Neural-network predictions for real and hypothetical materials:

formula  space group  system  method  remark  result
rhombohedral Y2Pt17  #166  (0001) slab  ML-RPBE  -  Ead of H using RPBE -0.50 eV
Cr(110) on Na2O(111) (antifluorite structure)  -  -  ML-r2SCAN+rVV10  this method failed a lab check  W_sep 0.55 J/m2
tetragonal Y2Si5  #141  (118) slab  ML-DFT (r2SCAN)  -  surface energy γ 0.83 J/m2
amorphous Si21Sb7Se72  -  -  an ML model of a learned potential  -  mass density ρm 3.64 g/cc